Machine-learning estimates, not calculations

Q: What does ML-predicted r²SCAN+rVV10 give for P63/mmc NiAs(10-11) on P63/mmc Ti2GaC(0001)?
A: The work of separation is 4.5 J/m^2.

Task: estimate the ML-predicted r²SCAN+rVV10 result for Zr5Si3(10-10) on top of Co2AlSi2(01-11).
Answer: work of separation 3.4 J/m^2

Task: estimate the ML-predicted r²SCAN+rVV10 result for C2/m MnPS3(001) on P-3m1 SnSe2(0001).
Answer: work of separation 0.23 J/m^2

Q: What does ML-predicted r²SCAN+rVV10 give for KMgF3(100) on top of HgI2(001)?
A: The work of separation is 0.22 J/m^2.

Q: What does ML-predicted r²SCAN+rVV10 give for CuAu(101) on KCl(110) (rock salt structure) (remark: this method failed a lab check: a work of adhesion's change between two substrates)?
A: The work of separation is 0.49 J/m^2.

Task: estimate the ML-predicted r²SCAN+rVV10 result for Re(10-10) on top of GeS(100) (remark: this method failed a lab check: work of separation).
Answer: work of separation 2.25 J/m^2

Task: estimate the ML-predicted r²SCAN+rVV10 result for Co2B(110) on top of Ag(100).
Answer: work of separation 2.94 J/m^2

Task: estimate the ML-predicted r²SCAN+rVV10 result for Pbam Ti9Se2(010) on P-3m1 Ge2As2Te5(0001) (remark: this method failed a lab check: work of separation).
Answer: work of separation 1.29 J/m^2

Q: What does ML-predicted r²SCAN+rVV10 give for NiAl(110) on top of HfS3(001) (remark: this method failed a lab check: work of separation)?
A: The work of separation is 0.84 J/m^2.

Task: estimate the ML-predicted r²SCAN+rVV10 result for the La(001)/Ti5Si3(10−10) (Mn5Si3 type) interface (remark: this method has passed no lab check, and failed one on pairs that react).
Answer: work of separation 2.42 J/m^2

Q: What does ML-predicted r²SCAN+rVV10 give for LaMg2(111) on top of CaSnF6(01-12) (remark: this method failed a lab check: work of separation)?
A: The work of separation is 3.39 J/m^2.

Q: What does ML-predicted r²SCAN+rVV10 give for HfSiS(001) on top of Ti2AlN(0001)?
A: The work of separation is 3.04 J/m^2.

Task: estimate the ML-predicted r²SCAN+rVV10 result for Mo3Si(100) on top of Sr3SiO(010) (remark: this method failed a lab check: work of separation).
Answer: work of separation 2.02 J/m^2

Q: What does ML-predicted r²SCAN+rVV10 give for Os(0001) on top of Ta2AlC(0001)?
A: The work of separation is 6.22 J/m^2.

Q: What does ML-predicted r²SCAN+rVV10 give for AgAlSe2(110) on top of MgAl2C2(10-11)?
A: The work of separation is 0.67 J/m^2.

Task: estimate the ML-predicted r²SCAN+rVV10 result for RbTmO2(0001) on top of 6H SiC(0001)B.
Answer: work of separation 0.8 J/m^2